Machine-learned estimates follow: all values approximate what the named method would give, and none is a calculation or measurement. Some random noise has been added.

Density functional theory with ML-HSE06 puts the overall cluster binding energy (all species neutral, positive when more stable than the fully separated parts) for the Bi4V cluster in silicon at 7.3 eV.
According to ML-HSE06, the neutral binding energy (referenced to the two isolated neutral defects, positive if pairing is favoured) for Pt substituting for Si and Hf on the Si sublattice side by side in SiGe equals 0.6 eV.
The ML-HSE06 pairwise binding energy for a complex of La on the Ge sublattice and Mg on a host lattice site at nearest-neighbour separation in Ge (remark: all defects neutral) is 2.0 eV.
The ML-HSE06 result for the stepwise interstitial binding energy of one Cr atom in an interstitial position trapped by a monovacancy with two C substituted in its first shell in Ge (Fd-3m) (remark: all defects neutral) is 4.12 eV.
As for Si with one P atom in place of a host Si atom sitting right next to a single Co atom replacing Si, the neutral complex binding energy with ML-HSE06 comes out at 2.1 eV.
The entry for an extra H atom between lattice sites as a nearest neighbour of an interstitial B atom in SiGe records the ML-HSE06 pairing energy (isolated neutral defects minus neutral pair, positive if bound) as about 2.00 eV.
The short answer is that the ML-HSE06 defect-pair binding energy (all species neutral, positive for attraction) for an extra Mo atom between lattice sites and a substitutional Li atom in adjacent positions in the germanium lattice is about 1.8 eV.
The ML-HSE06 data give the defect-defect binding energy for an interstitial F atom and one Cd atom in place of a host Si atom side by side in silicon (remark: all defects neutral) as 1.5 eV.
Based on ML-HSE06, the trapping energy (energy released when the neutral cluster binds one more neutral interstitial) for an interstitial Ag atom trapped by the vacancy-centred In4V cluster in Ge is estimated at about 1.74 eV.
Our ML-HSE06 estimate of the defect-pair binding energy for Ge with a single Li atom replacing Ge sitting right next to one Li atom in an interstitial position (remark: all defects neutral) is 1.05 eV.
The value we adopt for the ML-HSE06 pair binding energy (energy of the isolated neutral defects minus that of the neutral pair) of Ge with Fe on the Ge sublattice sitting right next to Mo at an interstitial site is 2.1 eV.
The ML-HSE06 total vacancy-dopant binding energy for a single In3GeV defect in silicon (remark: all defects neutral) is about 5.7 eV.
In the ML-HSE06 description of the Pd_i defect with the Co interstitial as its nearest neighbour in Ge, the pair binding strength (energy by which the neutral pair lies below its separate neutral constituents) is about 0.7 eV.
If you need the pair binding energy for an extra Na atom between lattice sites paired with a substitutional Bi atom at nearest-neighbour distance in Si (remark: all defects neutral), ML-HSE06 gives about 0.49 eV.
The table lists the ML-HSE06 binding energy (neutral pair relative to its separate neutral parts, positive if bound) for the first-neighbour pair formed by interstitial Pt and a single Ba atom replacing Ge in Ge as 2.2 eV.
The interstitial trapping energy (energy before capture minus energy after, neutral charge states throughout) that ML-HSE06 assigns to an interstitial F atom bound to a vacant site bordered by two Sn in substitutional positions in silicon is about 2.7 eV.
